F-43m AlSb(110) on Pbam Bi2Al4O9(010) / ML-r2SCAN+rVV10 / shortest distance across 1.74 Å
AgTaP2Se6 (space group P1, no. 1) / ML-r2SCAN+rVV10 / elastic constant (C33) 34 GPa
H2SeO3 (space group P212121, no. 19) / ML-r2SCAN+rVV10 / distance to the next valence band 0.002 eV
LaRhGa6 (space group P4/mmm, no. 123) / ML-r²SCAN / interband ε2 (2 eV) 20.0